Estimates for ideal, clean interfaces

When TbMg (110) (Pm-3m) deposited on La2Pd2O5 (110) (P42/m) is calculated with ML-estimated r²SCAN+rVV10 (remark: this method failed a lab check: work of separation), the W_sep is 3.17 J m⁻².

When Fe (100) (Im-3m) deposited on AgInO2 (01-12) (R-3m) is calculated with ML-estimated r²SCAN+rVV10 (remark: this method failed a lab check: work of separation), the W_sep is 1.9 J m⁻².

When V3Sb (111) (Pm-3n) deposited on SrGa2Te4 (110) (Cccm) is calculated with ML-estimated r²SCAN+rVV10 (remark: this method failed a lab check: work of separation), the W_sep is 2.55 J m⁻².

When Fm-3m Fe3Si(110) on Fm-3m Pb(110) is calculated with ML-estimated r²SCAN+rVV10, the W_sep is 1.88 J m⁻².

We ran ML-estimated r²SCAN+rVV10 on TaC (100) (Fm-3m) deposited on Ba2Bi2O5 (011) (P21/c) (remark: this method failed a lab check: work of separation) and found that its W_sep is 1.2 J m⁻².

When La2TiO5 (001) (Pnma) deposited on BaSiN2 (010) (Cmce) is calculated with ML-estimated r²SCAN+rVV10, the W_sep is 0.69 J m⁻².

When VNi3 (112) (I4/mmm) deposited on LaPt2 (111) (Fd-3m) is calculated with ML-estimated r²SCAN+rVV10, the W_sep is 3.46 J m⁻².

When Ima2 Ca2Ga2O5(010) on Pbcm TlF(100) is calculated with ML-estimated r²SCAN+rVV10, the W_sep is 0.55 J m⁻².

We ran ML-estimated r²SCAN+rVV10 on AlO2H (100) (Pnma) deposited on AlTaO4 (001) (Pbcn) and found that its W_sep is 2.09 J m⁻².

When La (001) bonded to Sr-terminated SrHfO3 (101) (orthorhombic perovskite structure) is calculated with ML-estimated r²SCAN+rVV10 (remark: this method failed a lab check: a work of adhesion's change between two substrates), the W_sep is 1.14 J m⁻².

We ran ML-estimated r²SCAN+rVV10 on Sr2Ru3O10 (10-1) (C2/m) deposited on WN (10-12) (P-6m2) and found that its W_sep is 4.81 J m⁻².

We ran ML-estimated r²SCAN+rVV10 on Hf3Si2 (110) (P4/mbm) deposited on InAs (110) (F-43m) (remark: this method failed a lab check: work of separation) and found that its W_sep is 2.62 J m⁻².